Approximate values from a learned model.

We ran ML-DFT (r2SCAN) on HfRhCuSi₂ (space group No. 119) and found that its Debye temperature is 392 K. When UV₃₀C₃₀H (space group No. 148) is calculated with ML-DFT (r2SCAN), the C11 is 566 GPa.